Estimated by a model fitted to DFT

Im-3m Mo(110) on I41/a BaAu2O4(101) was studied in surrogate r2SCAN+rVV10 (remark: this method failed a lab check: work of separation), where its interfacial work of separation equals 2.1 J/m^2.
K3OI(110) covered by K2Se(110) was studied in surrogate r2SCAN+rVV10, where its interfacial work of separation equals 0.3 J/m^2.
Within surrogate r2SCAN+rVV10, Ca2Ge(001) covered by CaS(100) is found to have an interfacial work of separation of 0.8 J/m^2.
Within surrogate r2SCAN+rVV10, FeRh(110) covered by TaO2(100) is found to have an interfacial work of separation of 1.4 J/m^2.
RhSi(100) covered by Lu(10-11) was studied in surrogate r2SCAN+rVV10, where its interfacial work of separation equals 3.6 J/m^2.
F-43m CuI(110) on I-42d AgGaSe2(101) was studied in surrogate r2SCAN+rVV10, where its interfacial work of separation equals 0.2 J/m^2.
Within surrogate r2SCAN+rVV10, TbMg(100) covered by Ti2AlC(0001) is found to have an interfacial work of separation of 2.9 J/m^2.
Li2O(111) covered by La4Ti3O12(01-12) was studied in surrogate r2SCAN+rVV10, where its interfacial work of separation equals 1.2 J/m^2.
Within surrogate r2SCAN+rVV10, KH(100) covered by Co2MnSi(111) (remark: this method failed a lab check: work of separation) is found to have an interfacial work of separation of 1.1 J/m^2.
Within surrogate r2SCAN+rVV10, TaP(103) covered by Pt2Si3(0001) is found to have an interfacial work of separation of 2.3 J/m^2.
Pnma PtGe(001) on Pnnm CrB4(101) was studied in surrogate r2SCAN+rVV10, where its interfacial work of separation equals 2.4 J/m^2.
Within surrogate r2SCAN+rVV10, Mg3NF3(100) covered by TlBiS2(10-14) is found to have an interfacial work of separation of 0.9 J/m^2.
Nb2C(0001) covered by Pt(111) was studied in surrogate r2SCAN+rVV10 (remark: this method has passed no lab check, and failed one on pairs that react), where its interfacial work of separation equals 6 J/m^2.
Within surrogate r2SCAN+rVV10, BaF2(111) covered by TaP(103) (remark: this method failed a lab check: work of separation) is found to have an interfacial work of separation of 0.7 J/m^2.
Within surrogate r2SCAN+rVV10, KErS2(10-14) covered by PtGe2(110) (remark: this method failed a lab check: work of separation) is found to have an interfacial work of separation of 0.7 J/m^2.
RbErO2(0001) covered by NbP(101) was studied in surrogate r2SCAN+rVV10 (remark: this method failed a lab check: work of separation), where its interfacial work of separation equals 0.6 J/m^2.
Within surrogate r2SCAN+rVV10, LaCuOS(101) covered by Mo2C(010) (remark: this method failed a lab check: work of separation) is found to have an interfacial work of separation of 2.2 J/m^2.
Within surrogate r2SCAN+rVV10, GaSb(100) covered by IrO2(110) (remark: this method failed a lab check: work of separation) is found to have an interfacial work of separation of 2 J/m^2.
Pm-3n Mo3Ga(110) on P4/mmm CuAu(001) was studied in surrogate r2SCAN+rVV10, where its interfacial work of separation equals 4.2 J/m^2.
PtSi(101) covered by AlB2-type YSi2(10-11) was studied in surrogate r2SCAN+rVV10, where its interfacial work of separation equals 2.2 J/m^2.
Mo3Ge(111) covered by V3Sb(111) was studied in surrogate r2SCAN+rVV10, where its interfacial work of separation equals 5.6 J/m^2.
Tb(0001) covered by Hf(0001) was studied in surrogate r2SCAN+rVV10, where its interfacial work of separation equals 2.9 J/m^2.
CuInTe2(110) covered by BaBiO3(111) was studied in surrogate r2SCAN+rVV10, where its interfacial work of separation equals 1.1 J/m^2.
Within surrogate r2SCAN+rVV10, Fd-3m SrPd2(110) on P63mc GaN(11-20) (remark: this method failed a lab check: work of separation) is found to have an interfacial work of separation of 1.8 J/m^2.